At the ML-HSE06 hybrid DFT level, Ga3AlN4 [Cm] shows an electronic dielectric constant of 4.87. According to ML-r2SCAN meta-GGA, CsFe(GeN)<sub>3</sub> [P4bm] has a r2SCAN electronic dielectric constant of 8.2. At the ML-r2SCAN meta-GGA level, sodium zinc nitride (NaZnN) [F-43m] shows an electronic dielectric constant of 6.79. According to ML-HSE06 hybrid DFT, Mg<sub>2</sub>InSbO<sub>6</sub> [P-1] has an electronic dielectric constant of 3.45. At the ML-r²SCANh level, Ca2Ag2Bi2Cl2O5 [P4/mmm] shows an electronic dielectric constant of 4.60. According to ML-HSE06 hybrid DFT, potassium bismuth titanium oxide (KBiTi<sub>2</sub>O<sub>6</sub>) [P2<sub>1</sub>/c] has an electronic dielectric constant of 4.37. According to ML-r²SCAN and r²SCAN+rVV10, C<sub>2</sub>TeSe [R3m] has an electronic dielectric constant of 7.53. At the ML-HSE06 hybrid DFT level, SrHo(VO<sub>4</sub>)F<sub>2</sub> [P-1] shows an electronic dielectric constant of 3.04.